These notes report only estimates from a machine-learned model of what the named methods would give, not calculations or measurements. Some random noise has been added.

In this work, the relaxed work of separation (impurity left on the energetically preferred surface) for a layer of Pd(001) on a substrate of TaN-ended TaN(10-11) (tungsten carbide structure) with C impurities at 1.3e15 cm⁻² sandwiched between them (remark: this method has passed no lab check, and failed one on pairs that react) at the surrogate r2SCAN+rVV10 level is 3.1 J/m2.
Method: surrogate HSE06; property: binding energy; structure: the Fe_Hf substitutional defect in the first coordination shell of Sn on the Hf sublattice in polar orthorhombic HfO2 (remark: all defects neutral); value: 0.6 eV.
Our surrogate HSE06 estimate of the binding energy (neutral pair relative to its separate neutral parts, positive if bound) for a defect pair in SiGe, ordered as zinc blende (the real alloy is random) with one Se atom in place of a host Ge atom next to Re on the Si sublattice is about 1.68 eV.
[surrogate r2SCAN] The interfacial dopant segregation energy for the Li interstitial placed at the amorphous HfSiO4-on-Si(001) interface (remark: an idealized interface; a learned potential made the glass) is about -1.9 eV.
Checked the surrogate r2SCAN+rVV10 relaxed work of separation for the Bi(0001)-on-baddeleyite-type ZrO2(001) interface carrying 1.83 ML of B (remark: this method failed a lab check: a work of adhesion's change between two substrates) and got 0.5 J/m².
Going by surrogate r2SCAN, the dopant segregation energy for one Bi atom in place of a host Si atom at the Si(001) face beneath a layer of PtZn (remark: an idealized interface) should be about -1.0 eV.
System: Sb substituting for Te paired with P on the Cd sublattice at nearest-neighbour distance in zinc-blende CdTe (remark: all defects neutral); functional: surrogate HSE06; pairwise binding energy: 1.50 eV.
For the segregation energy (final minus initial energy as the dopant leaves the semiconductor interior for the best interface site) for substitutional Al on the Si site at the interface of SiGe(001) with an overlayer of NiSi2 (fluorite type) (remark: an idealized interface), the surrogate r2SCAN value is -1.6 eV.
Question: For a single Sc interstitial at the junction of Re and Si(110) (remark: an idealized interface), what is the segregation energy per atom (most stable interface position minus a position inside the semiconductor) in surrogate r2SCAN? Answer: about -2.54 eV.
As for Re(0001) bonded to VB(111) (CrB structure) with an amount of Cl equivalent to 0.44 ML in between (remark: not checked against measurements), the relaxed interfacial work of separation with surrogate r2SCAN comes out at 0.63 J/m2.
The surrogate r2SCAN+rVV10 number for the work of adhesion (energy per area to part the interface into relaxed surfaces, leaving the impurity where the energy is lower) of the In(101)-on-Al-ended γ-LiAlO2-type LiAlO2(101) interface carrying a sheet density of 6.0e14 S atoms per cm² (remark: this method failed a lab check: a work of adhesion's change between two substrates) is about 1.4 J/m².
With surrogate HSE06, the incremental binding energy (separate cluster and interstitial minus the combined complex, all neutral) for Si containing the Nb interstitial attached to a vacant site bordered by three Se in substitutional positions is 1.4 eV.
